Y-Ta-Pt-Au compound Y12TaPt3Au4 (P4/mmm)
functional: ML-r2SCAN
predicted band gap: 0.00 eV

copper telluride (Cu3Te2) (P4mm), (001)-oriented surface
functional: ML-r2SCAN
ΔE_ads(OOH) at the r²SCAN level: 4.28 eV

Ca3La3AgIr3Pd3 (Pm)
functional: ML-r2SCAN
bulk modulus: 77 GPa

a-Sc0.8Y0.2O1.29N0.14/1L WSe2 heterojunction
functional: ML-r2SCAN with hybrid band edges
remark: a learned potential made the glass; this method failed a lab check
conduction band offset (CBO, Sc0.8Y0.2O1.29N0.14 relative to WSe2): 2.33 eV

Bi2(SeO4)(SiO3)2 (C2/c)
functional: ML-r2SCAN
hole effective mass: 2.06 m0

Cs3MnNiF9 (Fm-3m)
functional: ML-r2SCAN+U
predicted band gap: 3.32 eV

amorphous Sb9S91
functional: ML-r2SCAN
remark: a learned potential made the glass
static relative permittivity ε_r: 6.53

Ca-Sc-Zn compound CaScZn2 (P4/mmm), (110)-oriented surface
functional: ML-r2SCAN
surface energy per unit area: 1.02 J m⁻²

Ca4CeTh3P4N4 (P-1)
functional: ML-r2SCAN+rVV10
hole effective mass: 1.06 m0

Al5As3Te3 (Pmm2)
functional: ML-r2SCAN+rVV10
electron effective mass m*: 0.36 m0

SnIr2O7 (P42/mmc), (112) surface
functional: ML-r2SCAN
E_vac − E_F: 6.38 eV

LiAlBPN4 (Cc)
functional: ML-r2SCAN
elastic shear modulus: 157 GPa